Approximate values: calculated results with some random noise added.

Note on GaP on Si(001) with B incorporated on Si sites at the interface (1.69×10¹⁴ cm⁻²): energy for Si-site substitution in the third atomic layer of Si with respect to the main interfacial site with approximate r²SCAN is about 0.15 eV.
Method: approximate HSE06; property: energy for Si-site substitution in the third atomic layer of Si with respect to the main interfacial site; structure: GaP on Si(001) with Pb incorporated on Si sites at the interface (1.69×10¹⁴ cm⁻²); value: about 0.0 eV.
In approximate r²SCAN, the energy difference ΔE (As site in the bulk-like region of In0.5Ga0.5As minus main interfacial site) associated with the Se-on-As or Se-on-P substitutional defect at the interface of In0.5Ga0.5As on (001) InP (1.43×10¹⁴ cm⁻²) is 0.04 eV.
When substitutional S on Ge or Si sites at the Si0.5Ge0.5/Si(111) interface (1.95×10¹⁴ cm⁻²) (remark: the alloy is an ordered stand-in) is treated with approximate r²SCAN, the energy on the substitutional site in the interior of Si relative to the main interface site is 0.11 eV.
The value we adopt for the approximate HSE06 energy difference ΔE (Ge site in the 2nd Si0.5Ge0.5 atomic plane minus main interfacial site) of substitutional Be on Ge or Si sites at the Si0.5Ge0.5/Si(110) interface (1.19×10¹⁴ cm⁻²) (remark: the alloy is an ordered stand-in) is 0.11 eV.
Turning to substitutional Se on the As site at the In0.25Ga0.75As/GaAs(001) interface (1.56×10¹⁴ cm⁻²), the approximate r²SCAN energy difference ΔE (As site in the bulk-like region of GaAs minus main interfacial site) amounts to 0.1 eV.
[approximate HSE06] The energy difference ΔE (Ga site in the bulk-like region of GaAs minus main interfacial site) for the Ge-on-Al or Ge-on-Ga substitutional defect at the interface of Al0.25Ga0.75As on (001) GaAs (1.56×10¹⁴ cm⁻²) is 0.0 eV.
For reference, the approximate r²SCAN energy for Si-site substitution in the third atomic layer of Si with respect to the main interfacial site for Mg in place of Ge or Si at the interface of Si0.5Ge0.5 on Si(111) (1.95×10¹⁴ per cm²) (remark: the alloy is an ordered stand-in) is about 0.49 eV.
According to approximate r²SCAN, the energy of an interstitial in bulk Si relative to the main interface site for the Cu interstitial at the interface between Ge and the Si(111) substrate (1.95×10¹⁴ cm⁻²) (remark: another sort of site lies lower) equals about 0.04 eV.
In approximate HSE06, the energy on the substitutional site in the interior of Si relative to the main interface site associated with substitutional B on Ge or Si sites at the Si0.75Ge0.25/Si(001) interface (1.69×10¹⁴ cm⁻²) (remark: the alloy is an ordered stand-in) is about 0.12 eV.
If you need the energy on the substitutional site in the interior of Ge relative to the main interface site for N replacing Ge or Si at the interface between Ge and the Si(111) substrate (1.95×10¹⁴ cm⁻²) (remark: another sort of site lies lower), approximate r²SCAN gives about 0.56 eV.
Estimated E(interstitial in In0.5Ga0.5As bulk) − E(main interface site) for interstitial Cu at the In0.5Al0.5As/In0.5Ga0.5As(001) interface (1.44×10¹⁴ cm⁻²) (approximate r²SCAN): -0.08 eV.
The relative energy E_rel at the gallium site in the 4th atomic plane of GaAs (main interface site as reference) for the Sn-on-Al or Sn-on-Ga substitutional defect at the interface of AlAs on (001) GaAs (1.56×10¹⁴ cm⁻²), according to approximate r²SCAN, is 0.07 eV.
For interstitial H at the In0.25Ga0.75As/GaAs(001) interface (1.56×10¹⁴ cm⁻²), approximate HSE06 gives the ΔE (interface interstitial minus main interface site) as about -0.02 eV.
